crystal & symmetry & case & method & ionization potential [eV] \\
\hline
Cu11Nb6O26 & P-1, No. 2 & (2 1 -2)-oriented surface, from the bulk band edges & ML-DFT-HSE06 & 7.6 \\
Ba2IrOF6 & Cc, No. 9 & (0 1 0)-oriented surface, from the bulk band edges & ML-DFT-r2SCAN & 5.4 \\
Mg2Ge5N8 & Pmn21, No. 31 & (1 1 2)-oriented surface, from the bulk band edges & ML-DFT-r2SCAN & 6.0 \\
Ba2Zn2Sb2O & P63/mmc, No. 194 & (10-11)-oriented surface, from the bulk band edges & ML-DFT-HSE06 & 3.3 \\